Calculated results with some random noise added

A-type La2O3, H interstitial immediately neighbouring an empty O lattice site by approximate HSE06 (remark: the atom fills the vacancy) => neutral binding energy 3.26 eV
diamond (C), Sn-on-C substitution paired with C at an interstitial site at nearest-neighbour distance by approximate HSE06 (remark: Sn_C–C_i(+2) may not be converged; Sn_C–C_i(+1) may not be converged; at or just beyond a band edge in HSE06) => thermodynamic charge transition level (+2/+1) from the valence band -0.42 eV
4H-SiC, B on C's site next to P on Si's site by approximate HSE06 => complex binding energy for total charge +1 0.62 eV
2H-WS2 (space group P63/mmc), Cl occupying one S site paired with N occupying one S site at nearest-neighbour distance by approximate HSE06 (remark: at or just beyond a band edge in HSE06) => transition level above valence band (0/-1) 1.47 eV
silicon, nearest-neighbor pair of interstitial Ni and Al substituting for Si by approximate HSE06 => binding energy (positive if they attract) (Fermi level at the valence band's top) 0.95 eV
wurtzite GaN, complex of C replacing a N atom and a V_Ga vacancy by approximate HSE06 (remark: C_N–v_Ga(+2) can rearrange into a lower defect; C_N–v_Ga can rearrange into a lower defect) => binding energy (positive if they attract) (C_N(+1) + v_Ga(+1) → C_N–v_Ga(+2)) 5.36 eV
Sc2O3, interstitial Zr [+4], bixbyite by approximate HSE06 => activation energy for migration (in all three dimensions) 2.81 eV
CaF2 (space group Fm-3m), La on Ca's site next to interstitial F by approximate HSE06 => E_B (neutral) 7.26 eV
θ-Al2O3 (space group C2/m), single O vacancy paired with one Si atom in place of a host Al atom at nearest-neighbour distance by approximate HSE06 (remark: Si_Al–v_O(+3) has rearranged away from the named sites) => transition level above valence band (+3/+1) 2.85 eV
β-Si3N4 (space group P63/m), C occupying one N site and Ti substituting for Si on neighbouring sites by approximate HSE06 => transition level above valence band (0/-1) 1.76 eV
baddeleyite-type HfO2, complex of Ba on the Hf site and S at an O site by approximate HSE06 (remark: Ba_Hf–S_O(+4) may not be converged; the host may rearrange around Ba_Hf(0)) => binding energy of the +4 complex 4.22 eV
BeO, Ti_Be-V_Be pair with charge 0, wurtzite by approximate r2SCAN => energy barrier for diffusion (excluding formation) (within the (0 0 1) plane) 3.01 eV
periclase (MgO), complex of B on the Mg sublattice and a single Ti atom replacing Mg at nearest-neighbour separation by approximate HSE06 (remark: B_Mg–Ti_Mg can rearrange into a lower defect) => binding energy (positive if they attract) (Fermi level at mid-gap) 0.02 eV
zinc-blende GaAs (space group F-43m), one Cu atom in place of a host Ga atom and In at a site normally held by Ga side by side by approximate HSE06 => E(-1/-2) − E_VBM 0.71 eV
HfZrO4 (space group Pc), nearest-neighbour pair of La substituting for Hf and W substituting for Hf, an ordered alloy by approximate HSE06 => binding energy of the -2 complex -0.05 eV
alpha-quartz SiO2, interstitial Li immediately neighbouring C on the O sublattice by approximate HSE06 => energy lowering upon pairing, C_O(-2) + Li_i(+1) → C_O–Li_i(-1) 3.15 eV
cubic Y2O3, Al_Y-V_O pair by approximate HSE06 => transition level above valence band (0/-1) 5.33 eV
zinc-blende AlAs, substitutional Te on the As site as a nearest neighbour of O on the As sublattice by approximate HSE06 (remark: the host may rearrange around O_As–Te_As(0)) => transition level above valence band (+2/0) 0.62 eV
crystalline InGaZnO4, with Ga and Zn ordered in rows, Sn_In-V_In pair by approximate HSE06 (remark: Sn_In–v_In(+2) can rearrange into a lower defect; the host may rearrange around Sn_In–v_In(+2); a lower state of Sn_In–v_In(+2) may be missing; the host may rearrange around Sn_In–v_In(+1)) => ε(+2/+1) referenced to the valence band edge 0.8 eV
GaP (space group F-43m), Se_P–V_P complex, q = -2, zinc-blende by approximate r2SCAN => diffusion barrier (in all three dimensions) 2.88 eV
monoclinic ZrO2, complex of substitutional Nb on the Zr sublattice and a Si_Zr substitution by approximate HSE06 => neutral-state association energy 0.24 eV
zinc-blende ZnSe, +1 state of interstitially diffusing Mn, unpaired electrons: 4 by approximate HSE06 => migration barrier (in all three dimensions) 0.01 eV
TiO2, -1 state of interstitial F atoms, anatase by approximate r2SCAN => migration energy (in all three dimensions) 0.55 eV
zinc-blende GaSb, interstitial H by approximate HSE06 (remark: the host may rearrange around H_i(-1)) => transition level above valence band (+1/-1) 0.48 eV
orthorhombic Si2N2O, complex of an O atom occupying a N site and the N vacancy by approximate HSE06 (remark: v_N can rearrange into a lower defect) => binding energy (positive if they attract) (O_N(0) + v_N(-1) → O_N–v_N(-1)) 1.11 eV
Ga2O3 (space group C2/m), +3 state of the Co interstitial, β-phase by approximate r2SCAN (remark: r2SCAN's barrier changed by -0.31 eV from the smaller supercell to the larger, so it may not be converged in the cell's size; At the highest saddle the closed shell isn't the lowest electronic state; If the spin changes on the way, to 4 unpaired electrons, the barrier in r2SCAN in the smaller cell could be as low as 1.05 eV; In r2SCAN, in the smaller cell, this record's own spin lies at only 0.96 eV at the highest saddle of the path with 4 unpaired electrons; If the spin changes on the way, to 2 unpaired electrons, the barrier in r2SCAN could be as low as 0.83 eV; If the spin changes on the way, to 2 unpaired electrons, the barrier in HSE06 could be as low as 0.78 eV; In r2SCAN, in the smaller cell, this record's own spin lies at only 0.80 eV at the highest saddle of the path with 2 unpaired electrons) => migration barrier (along [0 1 0]) 2.02 eV
2H-MoS2 (space group P63/mmc), V_Mo vacancy by approximate HSE06 => 0/-1 level, VBM-referenced 0.28 eV
wurtzite ZnO (space group P63mc), Mg on Zn's site next to Si on Zn's site by approximate HSE06 => Fermi-level-dependent binding energy at mid-gap -0.22 eV
SiGe, ordered as zinc blende (the real alloy is random), arsenic on the silicon site next to a fluorine interstitial by approximate HSE06 (remark: F_i can rearrange into a lower defect) => binding energy (positive if they attract) (between neutral defects) 2 eV
Nb (space group Im-3m), B interstitial, bcc by approximate r2SCAN => migration barrier (in all three dimensions) 0.79 eV